ML-r2SCAN meta-GGA predicts that YIr2/InGaAs2(001) has an interfacial energy per unit area (γ_int) of 0.35 J m⁻².